Estimated by a model fitted to DFT

We ran surrogate r²SCAN+rVV10 on Fm-3m Ag(110) on F-43m TiNiSn(110) (remark: this method failed a lab check: work of separation) and found that its ideal work of separation (W_sep) is 2.56 J/m².